a-B47N8H45 (at.%, mass density 1.966 g cm⁻³) by ML-r²SCAN+rVV10 (remark: a learned potential made the glass) → Young's modulus 187 GPa
amorphous Ti35Zr27Y20Hf18 oxide by ML-r²SCAN+rVV10 (remark: a learned potential made the glass) → Young's modulus 131 GPa
amorphous Hf72La14Si14 oxide by ML-r²SCAN+rVV10 (remark: a learned potential made the glass) → Young's modulus 123 GPa
amorphous 44.9Ta2O5·29HfO2·26.1GeO2 by ML-r²SCAN+rVV10 (remark: a learned potential made the glass) → Young's modulus 93 GPa
a-Al29Si37Se10S24 by ML-r²SCAN+rVV10 (remark: a learned potential made the glass) → Young's modulus 70 GPa
amorphous Ti53Sr26Hf21 oxynitride with 41% N by ML-r²SCAN+rVV10 (remark: a learned potential made the glass) → Young's modulus 110 GPa
amorphous C51N30Si19 at 2.550 g/cm³ by ML-r²SCAN+rVV10 (remark: a learned potential made the glass) → Young's modulus 223 GPa
a-As12Te13Se75 by ML-r²SCAN+rVV10 (remark: a learned potential made the glass) → Young's modulus 13.7 GPa